Estimates for ideal, clean interfaces

* cubic BaNbO$_{3}$ (100)/cubic YPd$_{3}$ (100) interface: estimated r2SCAN+rVV10 work of interfacial separation 2.72 J m⁻²
* P6/mmm SrPd5(10-10) on R-3m B13C2(01-12): estimated r2SCAN+rVV10 work of interfacial separation 4.19 J m⁻²